{"formula": "CdI2-type Zn(OH)₂", "xc": "ML-r2SCAN+rVV10", "remark": "without LO-TO splitting", "highest phonon wavenumber at q = 0 (without LO–TO splitting) [1/cm]": 3775}
{"formula": "BiV₇O₁₉", "sg": "P6₃22", "xc": "ML-DFT-r2SCAN", "remark": "without LO-TO splitting", "highest phonon wavenumber at q = 0 (without LO–TO splitting) [1/cm]": 1075}
{"formula": "LaScTe₃", "sg": "P1", "xc": "ML-DFT-r2SCAN", "remark": "without LO-TO splitting", "highest phonon wavenumber at q = 0 (without LO–TO splitting) [1/cm]": 226}
{"formula": "BaSr₇Sn₈Ge₈", "sg": "P6₃/mmc", "xc": "ML-DFT-r2SCAN", "remark": "without LO-TO splitting", "highest phonon wavenumber at q = 0 (without LO–TO splitting) [1/cm]": 220}
{"formula": "MgMoO₄", "sg": "P2/c", "xc": "ML-r2SCAN+U", "remark": "without LO-TO splitting", "highest phonon wavenumber at q = 0 (without LO–TO splitting) [1/cm]": 898}
{"formula": "Ca₇La₉MgTi₇Al₇O₄₆", "sg": "P1̄", "xc": "ML-DFT-r2SCAN", "remark": "without LO-TO splitting", "highest phonon wavenumber at q = 0 (without LO–TO splitting) [1/cm]": 805}
{"formula": "Fe₂TiO₅", "sg": "Cmcm", "xc": "ML-DFT-r2SCAN", "remark": "without LO-TO splitting", "highest phonon wavenumber at q = 0 (without LO–TO splitting) [1/cm]": 771}
{"formula": "KNaHF", "sg": "R3m", "xc": "ML-DFT-r2SCAN", "remark": "without LO-TO splitting", "highest phonon wavenumber at q = 0 (without LO–TO splitting) [1/cm]": 800}
{"formula": "Fe₅Co₂Al₇", "sg": "P2/m", "xc": "ML-DFT-r2SCAN", "remark": "without LO-TO splitting", "highest phonon wavenumber at q = 0 (without LO–TO splitting) [1/cm]": 405}
{"formula": "SrICl", "sg": "Pnma", "xc": "ML-r2SCAN+rVV10", "remark": "without LO-TO splitting", "highest phonon wavenumber at q = 0 (without LO–TO splitting) [1/cm]": 194}
{"formula": "Na2Zn2O3", "sg": "P21/c", "xc": "ML-DFT-r2SCAN", "remark": "without LO-TO splitting", "highest phonon wavenumber at q = 0 (without LO–TO splitting) [1/cm]": 605}
{"formula": "Ba₄Zr₃TiO₁₂", "sg": "Pm", "xc": "ML-r2SCANh", "remark": "without LO-TO splitting", "highest phonon wavenumber at q = 0 (without LO–TO splitting) [1/cm]": 800}